Surrogate-model predictions

| formula | space group | system | theory | result |
|---|---|---|---|---|
| ceria (cerium dioxide) | No. 225 | vacancy-beryllium pair (V_O–Be_i) | ML-DFT-HSE06 | binding energy Eb ((V_O-Be_i)^•••• formed from V_O^•• + Be_i^••, > 0 is attractive) -0.33 eV |
| AlN (aluminum nitride) | - | beryllium-chlorine pair (Be_Al–Cl_N) | ML-estimated DFT-HSE06 | binding energy Eb ((Be_Al-Cl_N)^• formed from Be_Al′ + Cl_N^••, > 0 is attractive) 2.26 eV |
| 2H-molybdenum disulphide | - | arsenic-cobalt pair (As_S–Co_i) | surrogate DFT-HSE06 | binding energy Eb ((As_S-Co_i)^× formed from As_S′ + Co_i^•, > 0 is attractive) 0.59 eV |
| HfZrO4 (HZO) | No. 7 | yttrium-zirconium pair (Y_Zr–Zr_i), chemically ordered alloy | surrogate DFT-HSE06 | binding energy Eb ((Y_Zr-Zr_i)^• formed from Y_Zr′ + Zr_i^••, > 0 is attractive) 0.57 eV |